Estimates for ideal, clean interfaces

* Pbcn dimolybdenum carbide (101) covered by Pnma platinum monogermanide (101): ML-predicted r2SCAN+rVV10 work of separation 3.45 J m-2
* P6$_{3}$/mmc strontium(10$\bar{1}$0) covered by P6$_{3}$/mmc chromium aluminum carbide (0001): ML-predicted r2SCAN+rVV10 work of separation 2.19 J m-2
* Fd$\bar{3}$m ZrW$_{2}$(110) covered by Pm$\bar{3}$m YbIn(100): ML-predicted r2SCAN+rVV10 work of separation 3.56 J m-2
* Pnnm indium monosulfide (101) covered by Pmn2$_{1}$ copper cadmium germanium sulfide (110): ML-predicted r2SCAN+rVV10 work of separation 0.45 J m-2
* P$\bar{3}$m1 hafnium disulfide (0001) covered by P2$_{1}$/m molybdenum ditelluride (001): ML-predicted r2SCAN+rVV10 (remark: this method failed a lab check: work of separation) work of separation 0.3 J m-2
* P42/mnm MnO2(110) on F-43m NbRuSb(110): ML-predicted r2SCAN+rVV10 work of separation 2.62 J m-2
* film of beryllium(0001) on nickel germanide (011): ML-predicted r2SCAN+rVV10 (remark: this method has passed no lab check, and failed one on pairs that react) work of separation 2.03 J m-2
* P63/mcm Ti5Si3(10-10) on I-4 Ti3Ge(110): ML-predicted r2SCAN+rVV10 work of separation 3.82 J m-2
* Pna2$_{1}$ magnesium silicon nitride (100) covered by R$\bar{3}$m RbHoSe$_{2}$(10$\bar{1}$1): ML-predicted r2SCAN+rVV10 work of separation 0.68 J m-2
* Fm$\bar{3}$m sodium chloride (110) covered by Pm$\bar{3}$m BaNbO$_{3}$(110): ML-predicted r2SCAN+rVV10 (remark: this method failed a lab check: work of separation) work of separation 1.08 J m-2
* Fm-3m Al(100) on P42/mnm IrO2(101): ML-predicted r2SCAN+rVV10 work of separation 4.5 J m-2
* Cmce potassium peroxide (111) covered by I4$_{1}$/a barium tungstate (112): ML-predicted r2SCAN+rVV10 work of separation 0.28 J m-2
* Fm$\bar{3}$m chromium nitride (100) covered by Fm$\bar{3}$m scandium antimonide (100): ML-predicted r2SCAN+rVV10 (remark: this method failed a lab check: work of separation) work of separation 1.31 J m-2
* P6$_{3}$/mmc PtSb(10$\bar{1}$0) covered by Pa$\bar{3}$ copper disulfide (100): ML-predicted r2SCAN+rVV10 work of separation 0.5 J m-2
* F$\bar{4}$3m LiAlSi(100) covered by P6$_{3}$/mmc vanadium aluminum carbide (0001): ML-predicted r2SCAN+rVV10 (remark: this method failed a lab check: work of separation) work of separation 3.66 J m-2
* Fm-3m Pd(111) on Fm-3m BaO(100): ML-predicted r2SCAN+rVV10 (remark: this method failed a lab check: work of separation) work of separation 1.08 J m-2
* Cmcm V$_{2}$B$_{3}$(111) covered by P$\bar{6}$m2 zirconium monotelluride (10$\bar{1}$0): ML-predicted r2SCAN+rVV10 work of separation 1.14 J m-2
* P$\bar{3}$m1 AgScSe$_{2}$(0001) covered by P6/mmm aluminum diboride (0001): ML-predicted r2SCAN+rVV10 (remark: this method failed a lab check: work of separation) work of separation 1.36 J m-2
* Pnma chrome carbide (100) covered by Cmce cobalt digermanide (111): ML-predicted r2SCAN+rVV10 work of separation 3.6 J m-2
* film of tin(100) on dititanium nitride (101): ML-predicted r2SCAN+rVV10 (remark: this method has passed no lab check, and failed one on pairs that react) work of separation 2.51 J m-2
* P63/m Nb3Se4(10-10) on P21/c SrBiO3(010): ML-predicted r2SCAN+rVV10 (remark: this method failed a lab check: work of separation) work of separation 2.37 J m-2
* P-3m1 SrMg2Bi2(10-11) on P-62m CaP(10-10): ML-predicted r2SCAN+rVV10 work of separation 1.07 J m-2
* R$\bar{3}$m RbTmO$_{2}$(0001) covered by Immm V$_{3}$B$_{4}$(110): ML-predicted r2SCAN+rVV10 (remark: this method failed a lab check: work of separation) work of separation 0.48 J m-2
* P6$_{3}$mc molybdenum mononitride (11$\bar{2}$0) covered by Pm$\bar{3}$m ZrRh$_{3}$(110): ML-predicted r2SCAN+rVV10 work of separation 4.08 J m-2
* Pm-3m ZrRh3(111) on I4/mmm In(101): ML-predicted r2SCAN+rVV10 work of separation 2.97 J m-2
* P4$_{2}$/nmc zirconia(101) covered by I4/mmm NbGa$_{3}$(001): ML-predicted r2SCAN+rVV10 (remark: this method failed a lab check: work of separation) work of separation 0.97 J m-2
* Re(0001) on CaTiO3(001) (orthorhombic perovskite structure): ML-predicted r2SCAN+rVV10 (remark: this method failed a lab check: a work of adhesion's change between two substrates) work of separation 1.56 J m-2
* Cd(0001) on Mo-ended Mo3Si(001) (A15 structure): ML-predicted r2SCAN+rVV10 (remark: this method has passed no lab check, and failed one on pairs that react) work of separation 2.21 J m-2
* Fm$\bar{3}$m rhodium(111) covered by I4/mmm molybdenum disilicide (001): ML-predicted r2SCAN+rVV10 work of separation 5.21 J m-2
* Y(0001) on NiGe(111) (MnP structure): ML-predicted r2SCAN+rVV10 (remark: this method has passed no lab check, and failed one on pairs that react) work of separation 3.14 J m-2
* Fm$\bar{3}$m strontium fluoride (111) covered by P6$_{3}$/mmc AlTi$_{4}$N$_{3}$(0001): ML-predicted r2SCAN+rVV10 (remark: this method failed a lab check: work of separation) work of separation 0.77 J m-2
* R$\bar{3}$m diyttrium carbide (10$\bar{1}$4) covered by P6$_{3}$/mmc vanadium aluminum carbide (0001): ML-predicted r2SCAN+rVV10 work of separation 2.95 J m-2